ML-r2SCAN meta-GGA gives Cr4PN2S in P-6m2, no. 187 an E_f of -0.68 eV per atom.

ML-r2SCAN meta-GGA predicts that ThSc2Mg in P4/mmm, no. 123 has an E_f of 0.02 eV per atom.

ML-r2SCAN meta-GGA predicts that Be5O4(O2) in I4/mmm, no. 139 has an E_f of -2.60 eV per atom.

ML-r2SCAN meta-GGA predicts that Rh3PdPt3 in R-3, no. 148 has an E_f of 0.01 eV per atom.

ML-r2SCAN meta-GGA gives Sc2PdZn16 in R3m, no. 160 an E_f of -0.26 eV per atom.

ML-r2SCAN meta-GGA gives Ag2SrPa2O7 in I4/mmm, no. 139 an E_f of -2.81 eV per atom.

ML-r2SCAN meta-GGA predicts that LaCuF6 in Fm-3m, no. 225 has an E_f of -3.02 eV per atom.

ML-r2SCAN meta-GGA gives MgCu2NiPt2O8 in P-1 an E_f of -1.08 eV per atom.

ML-r2SCAN+rVV10 predicts that Bi4CuTe3 in R3m, no. 160 has an E_f of -0.07 eV per atom.

ML-r2SCAN meta-GGA gives SrCa7Ge4 in I4/mcm, no. 140 an E_f of -0.68 eV per atom.

ML-r2SCAN meta-GGA predicts that Mg2Be4ZnAs2N8 in P2/m, no. 10 has an E_f of -0.69 eV per atom.

ML-r2SCAN meta-GGA predicts that Ti4Nb2N7 in P-3m1 has an E_f of -1.56 eV per atom.